Estimates for ideal, clean interfaces

We ran estimated r2SCAN+rVV10 on tetragonal PbTiO₃ (100) deposited on rhombohedral Sr₂NBr (0001) and found that its work of separation is 0.3 J/m2. When hexagonal NbB₂ (0001) deposited on cubic TmTl (111) is calculated with estimated r2SCAN+rVV10, the work of separation is 3.3 J/m2. We ran estimated r2SCAN+rVV10 on cubic PrCd (110) deposited on cubic Cu₃VS₄ (110) (remark: this method failed a lab check: work of separation) and found that its work of separation is 1.9 J/m2. We ran estimated r2SCAN+rVV10 on orthorhombic ScAlO₃ (110) deposited on rhombohedral TeO₃ (101̄1) and found that its work of separation is 2.7 J/m2. We ran estimated r2SCAN+rVV10 on hexagonal TaS₂ (0001) deposited on cubic BeS (111)A (remark: this method failed a lab check: work of separation) and found that its work of separation is 0.7 J/m2. We ran estimated r2SCAN+rVV10 on Fm-3m Cu(100) on P-3m1 Rb2PtC2(10-10) (remark: this method failed a lab check: work of separation) and found that its work of separation is 0.5 J/m2. When tetragonal Zr₅Te₄ (110) deposited on cubic Si (100) is calculated with estimated r2SCAN+rVV10 (remark: this method failed a lab check: work of separation), the work of separation is 1.4 J/m2. When trigonal Ba₃MgNb₂O₉ (112̄0) deposited on cubic K₃AuO (110) is calculated with estimated r2SCAN+rVV10, the work of separation is 0.9 J/m2. When tetragonal CuGaSe₂ (110) deposited on orthorhombic RuGa₂ (010) is calculated with estimated r2SCAN+rVV10, the work of separation is 1.3 J/m2. We ran estimated r2SCAN+rVV10 on tetragonal InGaP₂ (112) [zincblende (110)] deposited on tetragonal AlInAs₂ (100) [zincblende (110)] and found that its work of separation is 1.8 J/m2. When rhombohedral CuInO₂ (011̄2) deposited on tetragonal ZrGeO₄ (112) is calculated with estimated r2SCAN+rVV10, the work of separation is 2.1 J/m2. We ran estimated r2SCAN+rVV10 on cubic NiMnSb (111) deposited on cubic LaPb₃ (111) and found that its work of separation is 2 J/m2. We ran estimated r2SCAN+rVV10 on P63/mmc CuS(0001) on I4/mmm Bi2O2Se(101) (remark: this method failed a lab check: work of separation) and found that its work of separation is 0.7 J/m2. When cubic SrCl₂ (111) deposited on rhombohedral RbPrSe₂ (0001) is calculated with estimated r2SCAN+rVV10, the work of separation is 0.2 J/m2. We ran estimated r2SCAN+rVV10 on NiAl (110) on top of C54-type TiSi₂ (001) (remark: this method has passed no lab check, and failed one on pairs that react) and found that its work of separation is 3.2 J/m2. When tetragonal In (101) deposited on tetragonal SnO (001) is calculated with estimated r2SCAN+rVV10 (remark: this method failed a lab check: work of separation), the work of separation is 0.4 J/m2. When hexagonal Hf₂S (0001) deposited on tetragonal Pt₂Si (100) is calculated with estimated r2SCAN+rVV10, the work of separation is 4.5 J/m2. When orthorhombic ScGe₂ (010) deposited on cubic CsAu (100) is calculated with estimated r2SCAN+rVV10 (remark: this method failed a lab check: work of separation), the work of separation is 1.1 J/m2. We ran estimated r2SCAN+rVV10 on P4/mmm CoPt(001) on Pm-3m MgAu(111) and found that its work of separation is 2.9 J/m2. When cubic HoHg (100) deposited on trigonal Ta₂C (0001) is calculated with estimated r2SCAN+rVV10, the work of separation is 3.3 J/m2. When cubic NbC (100) deposited on tetragonal MoSi₂ (110) is calculated with estimated r2SCAN+rVV10, the work of separation is 2.5 J/m2. When Al₃Sc (111) on top of N-terminated tungsten carbide-type TaN (0001) is calculated with estimated r2SCAN+rVV10 (remark: this method has passed no lab check, and failed one on pairs that react), the work of separation is 4.9 J/m2. We ran estimated r2SCAN+rVV10 on C2/m NbSb2(20-1) on P4/mmm NbIr(100) and found that its work of separation is 3 J/m2. We ran estimated r2SCAN+rVV10 on V (110) on top of O-terminated PdCoO₂ (0001) (remark: this method has passed no lab check, and failed one on pairs that react) and found that its work of separation is 6.4 J/m2. We ran estimated r2SCAN+rVV10 on tetragonal Nb₅Si₃ (110) deposited on cubic Ir (110) and found that its work of separation is 5.7 J/m2. When cubic LiGa (110) deposited on tetragonal CuAlTe₂ (110) is calculated with estimated r2SCAN+rVV10 (remark: this method failed a lab check: work of separation), the work of separation is 1.2 J/m2. We ran estimated r2SCAN+rVV10 on Pnma LaAsTe(001) on P-62m SrAs(10-10) and found that its work of separation is 1.6 J/m2. We ran estimated r2SCAN+rVV10 on cubic Au (111) deposited on orthorhombic CaCl₂ (100) (remark: this method failed a lab check: work of separation) and found that its work of separation is 0.3 J/m2. When hexagonal NbGe₂ (101̄1) deposited on orthorhombic CdP₂ (100) is calculated with estimated r2SCAN+rVV10 (remark: this method failed a lab check: work of separation), the work of separation is 1.3 J/m2. We ran estimated r2SCAN+rVV10 on hexagonal Nb₃S₄ (112̄0) deposited on cubic Co₂FeSi (111) and found that its work of separation is 2.2 J/m2. When cubic TaC (100) deposited on orthorhombic CuSe₂ (101) is calculated with estimated r2SCAN+rVV10, the work of separation is 1.2 J/m2. When hexagonal YCu₅ (101̄0) deposited on cubic LaRu₂ (100) is calculated with estimated r2SCAN+rVV10, the work of separation is 2.9 J/m2.